A fitted model's guesses for materials that may not exist (not calculations).

Crystal  Symmetry  Theory  Effective mass of electrons [m_e]
InCa₃P₃  Pnma, no. 62  ML-r²SCAN  0.4
B11H12AgBrN2  P-1  ML-r2SCAN+rVV10  3
Tl2C2O4  P21/c  ML-r²SCAN  2.0
MnTiSc₂O₆  R3̄, no. 148  ML-r2SCAN+U  6
Fe₂Ni₃Mg₆O₁₂  C2/m, no. 12  ML-r2SCAN+U  13
KSb₃O₅  C2/m, no. 12  ML-r2SCAN+U  1.2
Ba3Mg5Be2I20  Cm  ML-r2SCAN+rVV10  0.9
BaCs₂P₂O₇  P2₁/c, no. 14  ML-r²SCAN  0.5
ReCdTl₆CsF₁₆  P3₁, no. 144  ML-r²SCAN  21
C₁₈H₁₄N₄O₂  P1̄, no. 2  ML-r2SCAN+rVV10  5
VSr₃Si₂O₈  P3̄m1, no. 164  ML-r2SCAN+U  0.5
calcium scandate  Fd3̄m, no. 227  ML-r²SCAN  1.0
TiZr₅O₁₂  C2/m, no. 12  ML-r2SCAN+U+rVV10  2.7
monoclinic zirconium fluoride  -  ML-r2SCAN+rVV10  2.0
CrMn₃ZnO₈  C2/m, no. 12  ML-r2SCAN+U  1.6
K₃SbTeO₃  R3c, no. 161  ML-r2SCAN+rVV10  0.6